Values estimated by a neural network for possibly hypothetical materials.

Ba2 Ca1 Sb2 (#72) | ML-r2SCAN+rVV10 (remark: without LO-TO splitting) | highest-frequency Γ mode without LO–TO splitting 214 cm⁻¹
CaCu2Au (Cmcm) | ML-r2SCAN (remark: without LO-TO splitting) | highest-frequency Γ mode without LO–TO splitting 222 cm⁻¹
Cs4 Nb3 O10 (#139) | ML-r2SCAN (remark: without LO-TO splitting) | highest-frequency Γ mode without LO–TO splitting 713 cm⁻¹
LuAgF4 (P-62m) | ML-r2SCAN (remark: without LO-TO splitting) | highest-frequency Γ mode without LO–TO splitting 459 cm⁻¹